{"formula": "Ag₃ScAc₂Se₆", "sg": "C2/m, No. 12", "xc": "ML-r2SCAN meta-GGA", "band gap Eg neglecting spin-orbit coupling (r2SCAN) [eV]": 1.64}
{"formula": "KPdIO₆", "sg": "P312, No. 149", "xc": "ML-r2SCAN meta-GGA", "band gap Eg neglecting spin-orbit coupling (r2SCAN) [eV]": 2.06}
{"formula": "Sr₂InAlSe₅", "sg": "Cmc2₁, No. 36", "xc": "ML-r2SCAN meta-GGA", "band gap Eg neglecting spin-orbit coupling (r2SCAN) [eV]": 1.76}
{"formula": "YGeS₃", "sg": "P2/m, No. 10", "xc": "ML-r2SCAN meta-GGA", "band gap Eg neglecting spin-orbit coupling (r2SCAN) [eV]": 1.76}
{"formula": "SbB₇O₁₂", "sg": "P1, No. 1", "xc": "ML-r2SCAN meta-GGA", "band gap Eg neglecting spin-orbit coupling (r2SCAN) [eV]": 5.08}
{"formula": "BaTcO4Cl", "sg": "C2/m", "xc": "ML-r2SCAN meta-GGA", "band gap Eg neglecting spin-orbit coupling (r2SCAN) [eV]": 2.49}
{"formula": "BaAg₂Cl₄", "sg": "I4̄2d, No. 122", "xc": "ML-r2SCAN meta-GGA", "band gap Eg neglecting spin-orbit coupling (r2SCAN) [eV]": 2.82}
{"formula": "Bi₇InTi₆O₂₄", "sg": "P1, No. 1", "xc": "ML-r2SCAN meta-GGA", "band gap Eg neglecting spin-orbit coupling (r2SCAN) [eV]": 2.87}
{"formula": "C₇H₇CaAsO₆", "sg": "C2/c, No. 15", "xc": "ML-r2SCAN meta-GGA", "band gap Eg neglecting spin-orbit coupling (r2SCAN) [eV]": 4.09}
{"formula": "Cs₃Rb₃CaCl₈", "sg": "R3̄m, No. 166", "xc": "ML-r2SCAN meta-GGA", "band gap Eg neglecting spin-orbit coupling (r2SCAN) [eV]": 5.47}
{"formula": "AlCSO₃F₃", "sg": "P1̄, No. 2", "xc": "ML-r2SCAN meta-GGA", "band gap Eg neglecting spin-orbit coupling (r2SCAN) [eV]": 5.68}
{"formula": "Sr2BiTlS5", "sg": "Cmc21", "xc": "ML-r2SCAN meta-GGA", "band gap Eg neglecting spin-orbit coupling (r2SCAN) [eV]": 1.08}
{"formula": "KAuBr₆", "sg": "P1̄, No. 2", "xc": "ML-r2SCAN meta-GGA", "band gap Eg neglecting spin-orbit coupling (r2SCAN) [eV]": 1.35}
{"formula": "RuC4O4Br2", "sg": "C2/c", "xc": "ML-r2SCAN meta-GGA", "band gap Eg neglecting spin-orbit coupling (r2SCAN) [eV]": 2.89}
{"formula": "Cr₇PICl₁₆F₇", "sg": "P1, No. 1", "xc": "ML-r2SCAN meta-GGA", "band gap Eg neglecting spin-orbit coupling (r2SCAN) [eV]": 0.71}
{"formula": "ordered GeTe₁.₅S₀.₅", "sg": "Cm, No. 8", "xc": "ML-r2SCAN meta-GGA", "band gap Eg neglecting spin-orbit coupling (r2SCAN) [eV]": 0.29}